Estimates, from a fitted model

The ML-estimated specific resistance of SmV$_{2}$ is 410 microhm-centimetres (room temperature).